Estimated by a model fitted to DFT

formula; system; functional; remark; result
monoclinic HfO2; In on Hf's site next to a vacancy of Hf; surrogate HSE06; -; binding energy (positive if they attract) (Fermi level at the host's own trapped hole's level) 0.46 eV
rutile TiO2; Ca at a Ti site next to a vacant O site; ML-estimated HSE06; shallow levels aren't counted; +2/0 level below the conduction band minimum 2.84 eV